{"compound": "LaSc4SbAs4", "space_group": "I4/m", "method": "ML-r2SCAN meta-GGA", "bulk modulus K [GPa]": 79}
{"compound": "Ni2RuAl3", "space_group": "P4/mmm", "method": "ML-r2SCAN meta-GGA", "bulk modulus K [GPa]": 191}
{"compound": "Sr4Al3Ag", "space_group": "Pmm2", "method": "ML-r2SCAN meta-GGA", "bulk modulus K [GPa]": 28.6}
{"compound": "K3SiF7", "space_group": "P4/mbm", "method": "ML-r2SCAN meta-GGA", "bulk modulus K [GPa]": 37.9}